Estimates for ideal, clean interfaces

* Mo(110) coating on SrMoO₃(110): ML-estimated r2SCAN+rVV10 (remark: this method has passed no lab check, and failed one on pairs that react) W_sep 2.9 J m-2
* Sb(0001) deposited on PdGa(111): ML-estimated r2SCAN+rVV10 W_sep 1.53 J m-2